Properties predicted by machine learning for real and hypothetical materials (not calculations).

ML-r2SCAN+rVV10 run on a-Si0.35Se0.65 (remark: a learned potential made the glass) finished: Young's modulus = 13.8 GPa
ML-r2SCAN+rVV10 with HSE06 band edges run on AgBe2InTe4 (space group I-42m), substitutional Mg impurity at the In site (remark: further charges may be stable) finished: transition level above valence band (0/-1) = 0.04 eV
ML-r2SCAN+rVV10 run on TlBiGe2Te6 (space group R3) finished: energy of formation = -0.14 eV/atom
ML-r2SCAN+rVV10 run on amorphous Si92Hf8 oxynitride with 40% N (remark: a learned potential made the glass) finished: formation energy = -2.15 eV/atom
ML-r2SCAN meta-GGA run on amorphous Si44Al28B18Mg10 oxide (remark: a learned potential made the glass) finished: static dielectric constant = 5.19
ML-r2SCAN+rVV10 run on amorphous Bi45Te55 (remark: a learned potential made the glass) finished: formation energy = -0.11 eV/atom
ML-HSE06 hybrid DFT run on P2Te2Se9 (space group Cc) finished: electronic permittivity = 9.5
ML-r2SCAN meta-GGA run on Ti3MnIr4 (space group P4/mmm) finished: shear modulus = 101 GPa